Surrogate-model predictions

Q: What does surrogate r2SCAN+rVV10 give for MgAu(100)/TiSi(110)?
A: The work of separation is 2.16 J/m².

Task: estimate the surrogate r2SCAN+rVV10 result for Pm-3n V3Sb(110) on Pnnm Ti2Se(100).
Answer: work of separation 4.34 J/m²

Q: What does surrogate r2SCAN+rVV10 give for Ni3P(110)/Ti3AlC(100)?
A: The work of separation is 3.84 J/m².

Q: What does surrogate r2SCAN+rVV10 give for HoN(100)/CaIn2P2(0001)?
A: The work of separation is 1.2 J/m².

Task: estimate the surrogate r2SCAN+rVV10 result for Nb3S4(10-10)/Sc5Ge3(10-10).
Answer: work of separation 2.42 J/m²

Q: What does surrogate r2SCAN+rVV10 give for HfB2(10-11)/RuTe2(111) (remark: this method failed a lab check: work of separation)?
A: The work of separation is 1.97 J/m².

Q: What does surrogate r2SCAN+rVV10 give for Pnnm CrB4(101) on Pm-3m SrTiO3(100) (remark: this method failed a lab check: work of separation)?
A: The work of separation is 1.72 J/m².

Task: estimate the surrogate r2SCAN+rVV10 result for ZrB2(11-20)/YBO3(100) (remark: this method failed a lab check: work of separation).
Answer: work of separation 1.84 J/m²

Q: What does surrogate r2SCAN+rVV10 give for Im-3m Na(111) on C2/m CuAl(001)?
A: The work of separation is 1.46 J/m².

Task: estimate the surrogate r2SCAN+rVV10 result for Pnnm Pd2B(010) on R-3m CaCN2(01-12) (remark: this method failed a lab check: work of separation).
Answer: work of separation 0.9 J/m²

Q: What does surrogate r2SCAN+rVV10 give for Pd16S7(110)/V3S(110)?
A: The work of separation is 2.96 J/m².

Q: What does surrogate r2SCAN+rVV10 give for CoSi2(110)/In2O3(110) (remark: this method failed a lab check: work of separation)?
A: The work of separation is 2.36 J/m².

Task: estimate the surrogate r2SCAN+rVV10 result for Cr3Si(110)/YF3(010) (remark: this method failed a lab check: work of separation).
Answer: work of separation 1.17 J/m²

Q: What does surrogate r2SCAN+rVV10 give for PrOI(001)/Ba3Nb2O8(01-12)?
A: The work of separation is 0.26 J/m².

Task: estimate the surrogate r2SCAN+rVV10 result for Ag2BaSnS4(010)/LaOF(101).
Answer: work of separation 0.53 J/m²

Q: What does surrogate r2SCAN+rVV10 give for KMgF3(100)/BaMoO4(001)?
A: The work of separation is 0.91 J/m².